Surrogate-model predictions

ML-DFT-HSE06 gives the (In$_{\mathrm{La}}$–Al$_{\mathrm{La}}$) defect complex in hexagonal La$_{2}$O$_{3}$ a binding energy (positive if they attract) (Fermi level at the conduction band's bottom) of -0.15 eV.
ML-DFT-HSE06 predicts that the (V$_{\mathrm{N}}$–Hf$_{\mathrm{Ga}}$) defect complex in wurtzite GaN has a binding energy (positive if they attract) (Hf_Ga(+1) + v_N(-1) → Hf_Ga–v_N(0)) of 1.16 eV.